Q: What does ML-r²SCAN+rVV10 give for SrLaNaSe₃ (space group P2₁/m)?
A: The effective mass of electrons is 0.56 m_0.